{"compound": "In0.4375Al0.5625As0.5625Sb0.4375/In0.8125Al0.1875As on GaSb(001)", "method": "ML-HSE06 + spin-orbit coupling", "remark": "this method failed a lab check", "valence band offset ΔEv (positive if lower in In0.8125Al0.1875As) [eV]": 0.13}